Estimated by a model fitted to DFT

Within estimated r²SCAN+rVV10, a CsCl-type HoHg (110)/orthorhombic Pd<sub>7</sub>Se<sub>4</sub> (010) stack is found to have an ideal work of separation of 3.22 J/m2.
Within estimated r²SCAN+rVV10, a TaN (11-20) (P-62m)/triclinic HfZrO<sub>4</sub> (110) [baddeleyite (110)] stack (remark: this method failed a lab check: work of separation) is found to have an ideal work of separation of 1.33 J/m2.
Within estimated r²SCAN+rVV10, R-3m Y2C(0001) on P63/mmc Hf3Al3C5(0001) is found to have an ideal work of separation of 2.4 J/m2.
an Ir (111)/MoO<sub>2</sub> (100) stack was studied in estimated r²SCAN+rVV10 (remark: this method has passed no lab check, and failed one on pairs that react), where its ideal work of separation equals 1.83 J/m2.
a body-centered tetragonal In (101)/trigonal Ni<sub>2</sub>In<sub>3</sub> (01-11) stack was studied in estimated r²SCAN+rVV10, where its ideal work of separation equals 1.59 J/m2.
Within estimated r²SCAN+rVV10, a SiC (100) (F-43m)/tetragonal KN<sub>3</sub> (001) stack is found to have an ideal work of separation of 2.94 J/m2.
Within estimated r²SCAN+rVV10, P-3m1 Nd2O2S(0001) on Fm-3m RbBr(100) is found to have an ideal work of separation of 0.37 J/m2.
a Td-WTe<sub>2</sub> (001)/cubic Ni<sub>3</sub>Ge (110) stack was studied in estimated r²SCAN+rVV10, where its ideal work of separation equals 1.67 J/m2.
Within estimated r²SCAN+rVV10, a cubic TiC (100)/tetragonal Ba<sub>2</sub>ZrO<sub>4</sub> (001) stack (remark: this method failed a lab check: work of separation) is found to have an ideal work of separation of 0.98 J/m2.
a cubic Fe<sub>3</sub>O<sub>4</sub> (100)/monoclinic Li<sub>3</sub>TaO<sub>4</sub> (001) stack was studied in estimated r²SCAN+rVV10 (remark: this method failed a lab check: work of separation), where its ideal work of separation equals 1.96 J/m2.
Within estimated r²SCAN+rVV10, Fd-3m ZrW2(111) on Pm-3m ThTe(110) is found to have an ideal work of separation of 3.07 J/m2.
Within estimated r²SCAN+rVV10, a cubic ThN (100)/cubic Nb<sub>3</sub>Sn (110) stack is found to have an ideal work of separation of 2.85 J/m2.
a TiAl (101)/NbSi<sub>2</sub> (0001) stack was studied in estimated r²SCAN+rVV10 (remark: this method has passed no lab check, and failed one on pairs that react), where its ideal work of separation equals 4.11 J/m2.
Fm-3m LiH(100) on P-4m2 Si3Ge(112) [diamond structure (110)] was studied in estimated r²SCAN+rVV10, where its ideal work of separation equals 0.46 J/m2.
a fcc Au (111)/cubic CeO<sub>2</sub> (110) stack was studied in estimated r²SCAN+rVV10 (remark: this method failed a lab check: work of separation), where its ideal work of separation equals 0.81 J/m2.
Within estimated r²SCAN+rVV10, P6/mmm VB2(10-12) on R-3m CuRhO2(10-11) (remark: this method failed a lab check: work of separation) is found to have an ideal work of separation of 3.91 J/m2.
a cubic SrHg (110)/orthorhombic Ca<sub>3</sub>GeO (121) stack was studied in estimated r²SCAN+rVV10 (remark: this method failed a lab check: work of separation), where its ideal work of separation equals 0.95 J/m2.
Within estimated r²SCAN+rVV10, a cubic YZn (100)/cubic SrCl<sub>2</sub> (111) stack (remark: this method failed a lab check: work of separation) is found to have an ideal work of separation of 0.48 J/m2.
an orthorhombic PtSi (011)/fcc Au (100) stack was studied in estimated r²SCAN+rVV10, where its ideal work of separation equals 2.47 J/m2.
an antiperovskite Ti<sub>3</sub>AlC (100)/rhombohedral InSe (0001) stack was studied in estimated r²SCAN+rVV10 (remark: this method failed a lab check: work of separation), where its ideal work of separation equals 1.67 J/m2.
Within estimated r²SCAN+rVV10, a cubic NiAl (110)/orthorhombic Pd<sub>3</sub>Te<sub>2</sub> (010) stack is found to have an ideal work of separation of 2.23 J/m2.
an orthorhombic perovskite SrRuO<sub>3</sub> (010)/tetragonal Zr<sub>3</sub>Ge (100) stack was studied in estimated r²SCAN+rVV10, where its ideal work of separation equals 5.23 J/m2.
an Au (111)/SrMoO<sub>3</sub> (110) stack was studied in estimated r²SCAN+rVV10 (remark: this method has passed no lab check, and failed one on pairs that react), where its ideal work of separation equals 1.25 J/m2.
a hexagonal Zn (0001)/cubic ZrN (100) stack was studied in estimated r²SCAN+rVV10, where its ideal work of separation equals 1.65 J/m2.
Within estimated r²SCAN+rVV10, R-3m LiPb(11-20) on I4/mmm Pt2Si(100) is found to have an ideal work of separation of 1.9 J/m2.
Within estimated r²SCAN+rVV10, P63/mmc Ta2AlC(0001) on P63/mmc Ho(10-10) is found to have an ideal work of separation of 3.64 J/m2.
a β′-NbRu (101)/chalcopyrite AgAlTe<sub>2</sub> (110) stack was studied in estimated r²SCAN+rVV10 (remark: this method failed a lab check: work of separation), where its ideal work of separation equals 2.09 J/m2.
Within estimated r²SCAN+rVV10, Fm-3m Co2MnGa(100) on F-43m SiC(100) (remark: this method failed a lab check: work of separation) is found to have an ideal work of separation of 5.26 J/m2.
an orthorhombic Ni<sub>2</sub>Ge (001)/stannite Cu<sub>2</sub>CdSnTe<sub>4</sub> (001) stack was studied in estimated r²SCAN+rVV10 (remark: this method failed a lab check: work of separation), where its ideal work of separation equals 1.72 J/m2.
a hexagonal V<sub>2</sub>AlC (0001)/trigonal ZrSe<sub>2</sub> (0001) stack was studied in estimated r²SCAN+rVV10 (remark: this method failed a lab check: work of separation), where its ideal work of separation equals 2.02 J/m2.
a L12 Ni<sub>3</sub>Si (110)/tetragonal Sn (100) stack was studied in estimated r²SCAN+rVV10, where its ideal work of separation equals 3.12 J/m2.
Within estimated r²SCAN+rVV10, a monoclinic Ta<sub>2</sub>Se<sub>3</sub> (10-1)/monoclinic TaSb<sub>2</sub> (001) stack is found to have an ideal work of separation of 1.22 J/m2.